Surrogate-model predictions for materials that may not exist.

With ML-r²SCAN, we obtain for a neutral sulfur monovacancy (V_S) in BiLa3S6 (Cmc2_1) (μ_S at the S-rich limit) an E_f of 2.1 eV. With ML-r²SCAN, we obtain for a neutral nitrogen monovacancy (V_N) in Hf4N2Sr (Cmcm) (μ_N at the N-rich limit) an E_f of 4.2 eV.